# Learned estimates of DFT results for possibly hypothetical materials

[ML-r2SCAN meta-GGA] ordered Ba0.5Sr0.5VTeO6(100) slab [P2_1/c, No. 14]: IP = 5.9 eV
[ML-r2SCAN+rVV10 with HSE06 band edges] orthorhombic CsCuO(110) on a hexagonal ZnO(10-10) substrate: VBO (CsCuO − ZnO) = 2.2 eV
[ML-HSE06 hybrid DFT] Sr2TiO4 [I4/mmm], Y on Sr's site (remark: further charges may be stable): (+/0) defect level above the top of the valence band = 3.5 eV
[ML-HSE06 hybrid DFT] C12H12Br2CdN2O2 [P-1, No. 2], point defect B_O (remark: further charges may be stable): (0/-) defect level above the top of the valence band = 2.3 eV
[ML-DD-RSH-CAM] Li3Zn2SbO6 [C2/m, No. 12], point defect N_O (remark: further charges may be stable): (0/-) defect level above the top of the valence band = 3.2 eV
[an ML model of a dielectric-dependent hybrid + SOC] KTa0.25Sb0.75O3/PbHf0.25Ge0.75O3 heterojunction, strained to LaInO3 (001) (remark: this method failed a lab check): VBO (KTa0.25Sb0.75O3 − PbHf0.25Ge0.75O3) = -1.0 eV
[ML-r2SCAN meta-GGA] Mg3Ga2N4 [C2/m, No. 12]: static dielectric constant κ = 14
[ML-r2SCAN+rVV10] InAsS3 [P6_3mc, No. 186]: ΔEf = -0.4 eV per atom